Estimates for ideal, clean interfaces

{"formula": "Mo(111) grown on KHoS2(10-11)", "xc": "ML-predicted r2SCAN+rVV10", "remark": "this method failed a lab check: work of separation", "work of separation [J/m²]": 1.5}
{"formula": "hexagonal Co(0001) grown on hexagonal ZnS(0001)A [4H polytype]", "xc": "ML-predicted r2SCAN+rVV10", "remark": "this method failed a lab check: work of separation", "work of separation [J/m²]": 1.59}
{"formula": "Zr2Ni(101) grown on YNi2(100)", "xc": "ML-predicted r2SCAN+rVV10", "work of separation [J/m²]": 3.6}
{"formula": "P4/mmm CuAu(110) on Pnma Pt2Ge3(001)", "xc": "ML-predicted r2SCAN+rVV10", "work of separation [J/m²]": 2.32}
{"formula": "NbB2(0001) grown on YAlO3(001)", "xc": "ML-predicted r2SCAN+rVV10", "remark": "this method failed a lab check: work of separation", "work of separation [J/m²]": 2.21}
{"formula": "Ti2InN(0001) grown on Hf5Al3N(0001)", "xc": "ML-predicted r2SCAN+rVV10", "work of separation [J/m²]": 4.35}
{"formula": "Cu3Au(111) grown on KCl(100)", "xc": "ML-predicted r2SCAN+rVV10", "remark": "this method failed a lab check: work of separation", "work of separation [J/m²]": 0.37}
{"formula": "Mo2GaC(10-10) grown on δ-NbN(100)", "xc": "ML-predicted r2SCAN+rVV10", "work of separation [J/m²]": 1.98}
{"formula": "PtSe2(0001) grown on Li2Te(111)", "xc": "ML-predicted r2SCAN+rVV10", "remark": "this method failed a lab check: work of separation", "work of separation [J/m²]": 0.37}
{"formula": "ZrNi3(0001) grown on TbMg(110)", "xc": "ML-predicted r2SCAN+rVV10", "work of separation [J/m²]": 2.98}
{"formula": "ScSb(100) grown on AcOBr(001)", "xc": "ML-predicted r2SCAN+rVV10", "remark": "this method failed a lab check: work of separation", "work of separation [J/m²]": 0.62}
{"formula": "P63/mmc Dy(10-10) on Pm-3m TiRe(100)", "xc": "ML-predicted r2SCAN+rVV10", "work of separation [J/m²]": 3.84}
{"formula": "PrB6(111) grown on monoclinic MoO2(10-1)", "xc": "ML-predicted r2SCAN+rVV10", "work of separation [J/m²]": 1.79}
{"formula": "YGa2(10-11) grown on hexagonal NbN(10-11)", "xc": "ML-predicted r2SCAN+rVV10", "work of separation [J/m²]": 3.12}
{"formula": "Au(110) grown on LaRh2(110)", "xc": "ML-predicted r2SCAN+rVV10", "work of separation [J/m²]": 3.11}
{"formula": "ThRh3(111) grown on BaCu2O2(100)", "xc": "ML-predicted r2SCAN+rVV10", "remark": "this method failed a lab check: work of separation", "work of separation [J/m²]": 2.02}
{"formula": "YNi2(110) grown on FeCo(110)", "xc": "ML-predicted r2SCAN+rVV10", "work of separation [J/m²]": 3.88}
{"formula": "P-31c Ti3O(0001) on Pm-3m TiRe(111)", "xc": "ML-predicted r2SCAN+rVV10", "work of separation [J/m²]": 5.46}
{"formula": "NiSi(001) grown on ZrB12(100)", "xc": "ML-predicted r2SCAN+rVV10", "work of separation [J/m²]": 3.15}
{"formula": "Cu2GeTe3(101) grown on WSi2(101)", "xc": "ML-predicted r2SCAN+rVV10", "work of separation [J/m²]": 1.55}
{"formula": "Ru2B3(10-12) grown on InVO4(010)", "xc": "ML-predicted r2SCAN+rVV10", "remark": "this method failed a lab check: work of separation", "work of separation [J/m²]": 1.77}
{"formula": "NbSe2(0001) grown on 4H SiC(0001)A", "xc": "ML-predicted r2SCAN+rVV10", "remark": "this method failed a lab check: work of separation", "work of separation [J/m²]": 1.34}
{"formula": "Au2O3(100) grown on Bi2Te2Se(0001)", "xc": "ML-predicted r2SCAN+rVV10", "work of separation [J/m²]": 0.94}
{"formula": "P63/mmc Ta2GaC(0001) on F-43m GaP(110)", "xc": "ML-predicted r2SCAN+rVV10", "remark": "this method failed a lab check: work of separation", "work of separation [J/m²]": 3.3}